These notes report only estimates from a machine-learned model of what the named methods would give, not calculations or measurements. Some random noise has been added.

Result for the Co interstitial adjacent to Be substituting for Si (Co(i)–Be(Si)) in zinc-blende Si0.5Ge0.5 (#216, alloy with ordered site occupancy), ML-predicted HSE06 level, Eb (neutral pair from neutral constituents, positive if bound): about 1.76 eV.
Note on S on Si's site next to Sb on Ge's site in zinc-blende SiGe (F-43m, an ordered alloy): E_bind (neutral defects, positive = bound) with ML-predicted HSE06 is 0.71 eV.
If ML-predicted HSE06 is used for the lithium–tantalum complex (Li_Ge–Ta_i) in zinc-blende SiGe (F-43m, long-range-ordered alloy), the resulting binding energy for neutral pair from neutral constituents (positive = bound) is 2.5 eV.
Q: What is the ML-predicted HSE06 pair binding energy (positive = bound) for neutral pair from neutral constituents for Cl on Si's site next to Mo on Si's site in diamond cubic Si (Fd-3m)? A: 2.15 eV.
Note that the ML-predicted HSE06 binding energy of the complex (energy released on pairing) for neutral defects for a Zn_Ge-Hf_i pair in zincblende Si0.5Ge0.5 (F-43m, No. 216, an ordered alloy) is 2.2 eV.
With the ML-predicted HSE06 functional, the Eb (neutral pair from neutral constituents, energy cost of separating the pair) for the Cu-Ta pair (Cu_Ge–Ta_i) in Ge works out to 2.15 eV.
Checked the ML-predicted HSE06 binding energy (positive if they attract) (between neutral defects) for the iron-nickel pair (Fe<sub>Ge</sub>–Ni<sub>i</sub>) in zinc-blende Si<sub>0.5</sub>Ge<sub>0.5</sub> (F-43m, no. 216, chemically ordered alloy) and got about 1.5 eV.
As for a nearest-neighbor V(Ge)–Co(Si) pair in zinc-blende SiGe (F-43m, no. 216, an ordered alloy), the binding energy for neutral pair from neutral constituents (energy cost of separating the pair) with ML-predicted HSE06 comes out at 1.6 eV.
The ML-predicted HSE06 prediction for the pairing energy (neutral pair from neutral constituents, energy cost of separating the pair) of the Li-Pd pair (Liᵢ–Pdᵢ) in silicon-I is 0.5 eV.
Using ML-predicted HSE06, we find that the E_bind (neutral pair from neutral constituents, positive = bound) for a defect pair of the Pt interstitial and substitutional Cd in Ge is 1.50 eV.
At the ML-predicted HSE06 level, the binding energy E_b (neutral pair from neutral constituents, positive means attraction) for a Hf atom occupying a Ge lattice site paired with a Nb atom occupying a Ge lattice site in zinc-blende Si₀.₅Ge₀.₅ (chemically ordered alloy) is about 0.6 eV.
As for In on Si's site next to Sb on Ge's site in zinc-blende SiGe (F-43m, an ordered alloy), the association energy (isolated defects minus complex) for neutral pair from neutral constituents with ML-predicted HSE06 comes out at 1.18 eV.
